Estimated by a model fitted to DFT

Pnma Ir2Si(001) on P6/mmm VB2(10-12) by ML-predicted r²SCAN+rVV10 -> ideal work of separation 4.38 J/m^2
film of ScGe2(021) (Cmcm) on NaRhO2(10-14) (R-3m) by ML-predicted r²SCAN+rVV10 (remark: this method failed a lab check: work of separation) -> ideal work of separation 1.7 J/m^2
film of CoGe2(110) (Cmce) on Cu(110) (Fm-3m) by ML-predicted r²SCAN+rVV10 -> ideal work of separation 2.77 J/m^2
film of TbZn(110) (Pm-3m) on InBO3(10-11) (R-3c) by ML-predicted r²SCAN+rVV10 (remark: this method failed a lab check: work of separation) -> ideal work of separation 2.59 J/m^2
Fddd TiSi2(010) on F-43m ZnTe(111)B by ML-predicted r²SCAN+rVV10 (remark: this method failed a lab check: work of separation) -> ideal work of separation 0.96 J/m^2
film of NiSi3P4(100) (I-42m) on BiGaO3(100) (Pcca) by ML-predicted r²SCAN+rVV10 -> ideal work of separation 1.46 J/m^2
film of V3B2(100) (P4/mbm) on Mg3NF3(100) (Pm-3m) by ML-predicted r²SCAN+rVV10 (remark: this method failed a lab check: work of separation) -> ideal work of separation 2.25 J/m^2
film of ScNiBi(110) (F-43m) on ScNiSb(110) (F-43m) by ML-predicted r²SCAN+rVV10 -> ideal work of separation 3.23 J/m^2
film of Ge(100) (Fd-3m) on LaScO3(001) (Pnma) by ML-predicted r²SCAN+rVV10 -> ideal work of separation 1.22 J/m^2
P-6m2 TaN(10-10) on Pmc21 ScAlN2(010) [wurtzite (10-10)] by ML-predicted r²SCAN+rVV10 (remark: this method failed a lab check: work of separation) -> ideal work of separation 2.42 J/m^2
film of VH2(110) (Fm-3m) on Ti3AlN(110) (Pm-3m) by ML-predicted r²SCAN+rVV10 -> ideal work of separation 4.99 J/m^2
film of TaAs(001) (I41md) on YGe3(001) (Cmcm) by ML-predicted r²SCAN+rVV10 -> ideal work of separation 3.34 J/m^2